# Approximate values from a learned model for materials that may not exist (not first-principles results)

- NiGa/GaN(0001) interface: ML-r²SCAN γ_int 1.42 J m⁻²
- RhGe/CdS(000-1) interface: ML-r²SCAN γ_int 1.11 J m⁻²
- Gd/AlGaN₂(0001) interface: ML-r²SCAN γ_int -2.02 J m⁻²
- Er₅Ga₃/Ge(111) interface: ML-r²SCAN γ_int -0.96 J m⁻²
- YPd₃/GaP(001) interface: ML-r²SCAN γ_int 0.27 J m⁻²
- PdCoO₂/CdTe(001) interface: ML-r²SCAN γ_int -1.34 J m⁻²
- CaAg/β-Ga₂O₃(001) interface: ML-r²SCAN γ_int -3.11 J m⁻²
- Y₅Si₃/CdS(000-1) interface: ML-r²SCAN γ_int -2.22 J m⁻²
- Yb/CdS(000-1) interface: ML-r²SCAN γ_int -4.80 J m⁻²
- TiGe2 on InP(001): ML-r²SCAN γ_int 0.77 J m⁻²
- LaRh₃/GaN(10-10) interface: ML-r²SCAN γ_int 0.85 J m⁻²
- RhTe/3C-SiC(001) interface: ML-r²SCAN γ_int 0.94 J m⁻²